Output of a DFT surrogate.

At the ML-DFT-r2SCAN level, HoTi12Al2B8 (R-3m) (remark: 4f levels left out) shows an estimated bandgap of 0.00 eV.

According to ML-r2SCAN+rVV10 with HSE06 band edges, a Ge_Se center in PdGeSe3 (C2/m) (remark: further charges may be stable) has a (+1/0) level relative to the valence band maximum of 0.53 eV.

According to ML-r2SCAN+rVV10, MgV2Se3 (P-6m2) has a hole eff. mass of 3.9 m_0.

At the ML-DFT-r2SCAN level, a (10-11)-oriented surface of Y5Ir4 (P-31m) shows a work function Φ of 3.00 eV.

According to an ML model of the study of adsorption in HSE06+D4 (starting from r2SCAN's structures), the (01-12) surface of Cs3AcNb2O8 (P-3m1) has an adsorption energy E_ads of H2O calculated using HSE06 with the D4 dispersion correction of -0.88 eV.

At the ML-r2SCAN+D3 level, a-Te-Ge-Se-Si-Sb (26 at.% Ge, 17 at.% Se, 13 at.% Si and 12 at.% Sb, balance Te) (remark: a learned potential made the glass) shows an estimated energy gap excluding band tails of 1.17 eV.

At the ML-r2SCAN+rVV10 level, the Ir(111)/VB(101) interface (remark: this method failed a lab check) shows a work of interfacial separation per unit area of 5.01 J/m^2.

At the ML-r2SCAN+rVV10 level, the PdTe2/1L-α-In2Se3 (tetrahedral In down) contact shows an unrelaxed interfacial cleavage energy of 0.28 J/m^2.

According to ML-DFT-r2SCAN, a (01-1)-oriented surface of Ba2WN3 (P-1) (from the bulk band edges) has a valence band maximum below the vacuum level of 1.82 eV.

According to ML-DFT-r2SCAN, amorphous Ta-Zr-Ti-Mg alloy (25 at.% Zr, 12 at.% Ti and 9 at.% Mg, balance Ta) (remark: a learned potential made the glass) has a formation energy of 0.21 eV per atom.

At the ML-r2SCAN+rVV10 with HSE06 band edges level, an Ag3Sn(001) contact on CdSnAs2(110) (remark: this method failed a lab check) shows an n-type Schottky barrier of -0.27 eV.

At the ML-r2SCAN+rVV10 with HSE06 band edges level, the W(110)/KMgF3(110) interface shows an n-type Schottky barrier of 3.19 eV.

According to ML-r2SCAN+rVV10, In15TcSe16Ge8 (P1) has a bulk modulus B of 29.3 GPa.

At the ML-r2SCAN+U level, RaCoF6 (C2/c) (at 300 K) shows an isotope-pure lattice thermal conductivity (LTC) of 1.50 W m-1 K-1.

According to ML-DFT-r2SCAN, the (100) surface of RbRh(SO4)2 (C2/m) has a valence band maximum below the vacuum level of 6.84 eV.

According to ML-r2SCAN+rVV10, a (-111)-oriented surface of Na3Y2ScTe6 (P-1) has a surface energy γ of 0.45 J/m^2.

According to ML-DFT-r2SCAN, Ir3Tc on amorphous ZrO2 with 4.5 O/nm² between them (remark: a learned potential made the glass) has a work of separation with slabs frozen at the interface geometry of 2.48 J/m^2.

At the ML-DFT-PBEsol level, Zr2Nb3Hg2N4 (P-3m1) shows an estimated bandgap of 0.00 eV.

According to an ML model of the study of adsorption in HSE06+D4 (starting from r2SCAN's structures), a (100)-oriented surface of La2InZn5 (Cmcm) has a H adsorption energy (HSE06+D4) of -0.73 eV.

At the ML-r2SCAN+rVV10 level, amorphous aluminum silicon yttrium germanium oxide (Al0.39Si0.35Y0.14Ge0.12O1.735) (remark: a learned potential made the glass) shows a mass density (ρ) of 3.28 g/cm3.

According to ML-r2SCAN+rVV10 with HSE06 band edges, the Pd(111)/1L-PdSe2 contact (remark: this method failed a lab check) has an n-type Schottky barrier of 1.03 eV.

At the ML-r2SCANh level, Ta2AsS10 (P2_12_12) shows an estimated bandgap of 1.97 eV.

At the ML-DFT-r2SCAN level, Ca9ThAl7Cu21 (R-3m) shows an E_f of -0.22 eV per atom.

According to ML-HSE06+SOC, Cd0.5Mg0.5S0.9375Se0.0625/Al0.0625Ga0.9375As0.625P0.375, (110) orientation, at the in-plane lattice constant of GaAs (remark: this method failed a lab check) has a valence band offset (Cd0.5Mg0.5S0.9375Se0.0625 relative to Al0.0625Ga0.9375As0.625P0.375) of -1.70 eV.

According to ML-r2SCAN and r2SCAN+rVV10, InAlP2S8 (P222) has an electronic dielectric constant of 3.92.

At the ML-r2SCAN+rVV10 with HSE06 band edges level, Pnnm CuSe2(010) on Ia-3 Pr2O3(110) (remark: this method failed a lab check; 4f levels left out) shows an n-type Schottky barrier of 2.95 eV.

According to ML-r2SCAN+rVV10, a (001)-oriented surface of HfZrBi6Te4Se11 (P-1) has a surface energy γ of 0.20 J/m^2.

At the ML-DFT-r2SCAN level, Y5GaRu2Rh4Se4 (C2/m) shows an E_f of -1.17 eV per atom.

According to ML-DFT-r2SCAN, La3Ni5Sn2B2Pt2Rh (C2/c) has a bulk modulus B of 130 GPa.

At the ML-DFT-r2SCAN level, MnRu2Al3 (Cmce) shows an E_f of -0.63 eV per atom.

According to ML-r2SCAN+rVV10, KLaO2 (R-3m) (at 300 K) has an isotope-pure lattice thermal conductivity (LTC) of 5.2 W m-1 K-1.

At the ML-r2SCAN+rVV10 level, the Mg(0001)/ZnTiO3(0001) interface (remark: this method failed a lab check) shows a work of interfacial separation per unit area of 1.47 J/m^2.